Formula, Space group, System, Theory, Remark, Result
hexagonal FrAs4O6I, No. 191, -, ML-r2SCAN+rVV10, -, formation energy -1.4 eV/atom
"non-crystalline germanium-silicon-tellurium (11 at.% Ge, 22 at.% Si and 67 at.% Te)", -, -, an ML model of a learned potential, -, density 4.6 g/cm³
junction between Ge1−xSnx (x = 0.0625) and GaAs1−xSbx (x = 0.5) grown on In0.125Ga0.875As(001), -, -, ML-HSE06+SOC, this method failed a lab check, electron barrier from the first layer into the second 0.3 eV
monolayer SnSe2/Tl (10-10) interface, -, -, ML-r2SCAN+rVV10 with HSE06 band edges, this method failed a lab check, electron barrier 0.1 eV
orthorhombic boron fluoride oxide (BOF), No. 29, -, ML-r²SCAN, -, hole mass 5 m_e
trigonal Ca2SrP2, No. 164, interstitial Ca, ML-r2SCAN+rVV10 with HSE06 band edges, further charges may be stable, transition level above valence band (+1/0) 2.3 eV
hexagonal MnTi3B2, No. 194, -, ML-r²SCAN, -, estimated band gap 0.0 eV
"non-crystalline niobium-silicon-boron (33 at.% Nb, 41 at.% Si and 26 at.% B)", -, -, ML-r²SCAN, a learned potential made the glass; the modulus is about 15% above a fully relaxed glass's, Young's modulus 189 GPa